Learned estimates of DFT results for real and hypothetical materials:

Ca4MnTaN6 (#12); ML-r²SCAN; shear elastic modulus 84 GPa
P-3m1 ZrTe2(0001) on R-3m RbPrSe2(10-14); ML-r2SCAN+rVV10 with HSE06 band edges (remark: this method failed a lab check; 4f levels left out); n-type Schottky barrier 2.15 eV